Q: What does ML-r2SCAN+U shifted to the HSE06 gap give for tetragonal AlCrO₆W (space group P4₂nm)?
A: The refractive index at 589 nm (across c) is 2.3.

Task: estimate the ML-r2SCAN+U shifted to the HSE06 gap result for La2Sc3Nb2CuO13 (space group R3m).
Answer: refractive index at 589 nm (across c) 2.3

Q: What does ML-r2SCAN+rVV10 shifted to the HSE06 gap give for tetragonal Cs₂F₅Sb (space group I4mm)?
A: The refractive index at 589 nm (across c) is 1.6.

Task: estimate the ML-r2SCAN+rVV10 shifted to the HSE06 gap result for rhombohedral Bi₂STe₂ (space group R3̄m).
Answer: refractive index at 589 nm (across c) 6.2

Q: What does ML-r2SCAN+U shifted to the HSE06 gap give for trigonal Ba₂F₁₁Mn₂Y (space group P3₂)?
A: The refractive index at 589 nm (across c) is 1.5.

Q: What does ML-r2SCAN+rVV10 shifted to the HSE06 gap give for hexagonal AlCl₃H₂ (space group P6₃/mmc)?
A: The refractive index at 589 nm (across c) is 1.6.

Q: What does ML-r2SCAN shifted to the HSE06 gap give for rhombohedral BaF₆Sn (space group R3̄m)?
A: The refractive index at 589 nm (across c) is 1.5.

Q: What does ML-r2SCAN+rVV10 shifted to the HSE06 gap give for Cs2GeO3 (space group P-62c)?
A: The refractive index at 589 nm (across c) is 1.7.

Task: estimate the ML-r2SCAN shifted to the HSE06 gap result for trigonal BaF₆Ge (space group P3̄1c).
Answer: refractive index at 589 nm (across c) 1.5

Q: What does ML-r2SCAN+rVV10 shifted to the HSE06 gap give for tetragonal As₁₁Au₁₀Cs₃K₆Sn₈ (space group I4̄)?
A: The refractive index at 589 nm (across c) is 4.4.

Q: What does ML-r2SCAN+rVV10 shifted to the HSE06 gap give for Na7O2BrCl2 (space group I4/mmm)?
A: The refractive index at 589 nm (across c) is 1.6.

Task: estimate the ML-r2SCAN shifted to the HSE06 gap result for hexagonal O₂Sn₂ (space group P6̄2m).
Answer: refractive index at 589 nm (across c) 2.9

Q: What does ML-r2SCAN+rVV10 shifted to the HSE06 gap give for trigonal O₆SeZn₃ (space group P3₁21)?
A: The refractive index at 589 nm (across c) is 1.9.

Q: What does ML-r2SCAN+U shifted to the HSE06 gap give for rhombohedral As₆CoFe₃O₂₄Sn₂ (space group R3)?
A: The refractive index at 589 nm (across c) is 1.9.

Q: What does ML-r2SCAN+U shifted to the HSE06 gap give for tetragonal CeNbO₄ (space group I4₁/a)?
A: The refractive index at 589 nm (across c) is 2.1.

Q: What does ML-r2SCAN+rVV10 shifted to the HSE06 gap give for rhombohedral AgF₆H₃₀Li₂₁Sb (space group R3)?
A: The refractive index at 589 nm (across c) is 1.8.

Q: What does ML-r2SCAN+rVV10 shifted to the HSE06 gap give for tetragonal CdCu₂GeTe₄ (space group I4̄)?
A: The refractive index at 589 nm (across c) is 3.1.

Q: What does ML-r2SCAN+rVV10 shifted to the HSE06 gap give for C16H6O10Zr2 (space group I4122)?
A: The refractive index at 589 nm (across c) is 1.8.

Task: estimate the ML-r2SCAN shifted to the HSE06 gap result for hexagonal Gd₃InNiS₇ (space group P6₃).
Answer: refractive index at 589 nm (across c) 2.7

Q: What does ML-r2SCAN+U shifted to the HSE06 gap give for rhombohedral CuF₆Tl (space group R3̄)?
A: The refractive index at 589 nm (across c) is 1.9.

Task: estimate the ML-r2SCAN shifted to the HSE06 gap with spin–orbit coupling result for rhombohedral AuFS (space group R3m).
Answer: refractive index at 589 nm (across c) 3.0

Q: What does ML-r2SCAN shifted to the HSE06 gap give for rhombohedral NaO₃P (space group R3̄c)?
A: The refractive index at 589 nm (across c) is 1.5.

Task: estimate the ML-r2SCAN shifted to the HSE06 gap result for tetragonal Al₂O₆Ra₃ (space group I4/mmm).
Answer: refractive index at 589 nm (across c) 2.0

Q: What does ML-r2SCAN shifted to the HSE06 gap give for hexagonal AgGd₃S₇Sn (space group P6₃)?
A: The refractive index at 589 nm (across c) is 2.8.

Task: estimate the ML-r2SCAN+rVV10 shifted to the HSE06 gap result for tetragonal AlCdInSe₄ (space group I4̄).
Answer: refractive index at 589 nm (across c) 2.7

Q: What does ML-r2SCAN shifted to the HSE06 gap give for Ca2HfO4 (space group P42/ncm)?
A: The refractive index at 589 nm (across c) is 1.9.

Q: What does ML-r2SCAN shifted to the HSE06 gap give for Sr2CuZn2P3 (space group P63/mmc)?
A: The refractive index at 589 nm (across c) is 3.6.

Q: What does ML-r2SCAN+rVV10 shifted to the HSE06 gap give for trigonal As₂KNaSn₂ (space group P3m1)?
A: The refractive index at 589 nm (across c) is 4.3.

Q: What does ML-r2SCAN+rVV10 shifted to the HSE06 gap give for TlSn2Br5 (space group I4/mcm)?
A: The refractive index at 589 nm (across c) is 2.6.

Q: What does ML-r2SCAN+rVV10 shifted to the HSE06 gap give for tetragonal LiPo₂RbZn (space group I4̄m2)?
A: The refractive index at 589 nm (across c) is 3.0.

Q: What does ML-r2SCAN+U+rVV10 shifted to the HSE06 gap give for tetragonal CaCl₁₅FrRb₃V₃ (space group P4/nmm)?
A: The refractive index at 589 nm (across c) is 1.8.

Q: What does ML-r2SCAN+rVV10 shifted to the HSE06 gap give for trigonal Br₆LiSeTl (space group P312)?
A: The refractive index at 589 nm (across c) is 2.9.